Estimates, from a fitted model

ML-estimated band gap [electron volts]
Cs2AgBi0.67Sb0.33Br6: 2.14
MnTiBi2O6 (P21/c): 1.81
Ba2As1.7P0.3S5: 2.28
ReCl3.2Br0.8: 1.32
Ga1.07Sb0.93Te0.15: 0.72
Cs2Sr3(P2O7)2 (P212121): 6.62
Cu3NbS3.43Te0.57: 2.22
Cs3Nb2AsS11: 2.01
Cs2SnBr2Cl4: 3.82
Cs2Pt3Se4 (Fmmm): 1.65
Co1.4Sc0.6O3: 1.82
Cs2SnI3.35Br2.65: 1.58
P4Rh: 0.43
Cs0.2K0.8Br (Fm-3m): 6.90
Cs2KSbS3: 2.81
CsSn0.26Ge0.74Br3: 2.28